* Be4TiN4 (P2/c), V_N: ML-r²SCAN with HSE06 band edges (remark: further charges may be stable) acceptor ionization energy (0/-) 2.8 eV
* LuFeNbO6 (P2_1/c): ML-HSE06 predicted band gap E_g 2.1 eV
* PN (P-6m2): ML-PBEsol shear modulus 59 GPa
* Tb7Co7Sn7Te2Ir (Pmm2): ML-r2SCAN plasma energy 1.7 eV
* CuPd(110) bonded to FeSi-structured CoSi(001): ML-r²SCAN+rVV10 (remark: this method failed a lab check) interfacial work of separation 3.5 J m⁻²
* GaAsSb (Sb fraction 0.9375)/Hg0.4375Zn0.25Mg0.3125Se heterojunction (substrate: GaAs0.125Sb0.875(001)): ML-HSE06+SOC (remark: this method failed a lab check) valence band offset ΔE_v (positive if lower in Hg0.4375Zn0.25Mg0.3125Se) 1.3 eV
* RaSrF4 (R32): ML-r2SCAN m_h 7 m0
* BiRhF6 (Amm2), (100) surface, from the bulk band edges: ML-r2SCAN ionization energy 7.6 eV
* W3O6(BO3)2 (P1): ML-r²SCAN+U predicted band gap E_g 2.3 eV
* KBa2InTe3 (R3m): ML-HSE06 predicted band gap E_g 1.9 eV
* TaSbF10 (P-1): ML-r²SCAN+rVV10 incompressibility 17 GPa
* ZrTa5C4(11-2) (C2/m): ML-RPBE RPBE adsorption energy of O -2.8 eV